Machine-learning estimates (not calculations).

At the ML-r2SCAN+rVV10 level, the Pt3Sn(111)/VC(001) interface (remark: this method failed a lab check) shows a work of separation of 2.2 J/m².
At the ML-r2SCAN+rVV10 level, the V(110)/AlN(10−10) interface (remark: this method failed a lab check) shows a work of separation of 3.3 J/m².
According to ML-r2SCAN+rVV10, the Fe(110)/V-terminated V2AlC(0001) interface (remark: this method failed a lab check) has a work of separation of 5.3 J/m².
At the ML-r2SCAN+rVV10 level, the Co(0001)/Ta-terminated Ta2N(0001) interface (remark: this method failed a lab check) shows a work of separation of 5.5 J/m².
According to ML-r2SCAN+rVV10, the TiN(001)/Mo-terminated MoB2(0001) interface (remark: this method failed a lab check) has a work of separation of 3.0 J/m².
According to ML-r2SCAN+rVV10, the Pd(111)/Al-terminated Nb2AlC(0001) interface (remark: this method failed a lab check) has a work of separation of 4.8 J/m².
At the ML-r2SCAN+rVV10 level, the Ag(111)/Sc-terminated ScB2(11−21) interface (remark: this method failed a lab check) shows a work of separation of 1.9 J/m².
According to ML-r2SCAN+rVV10, Sr(001) on Ti-ended Ti2SnC(0001) (211 MAX structure) (remark: this method failed a lab check) has a work of separation of 1.8 J/m².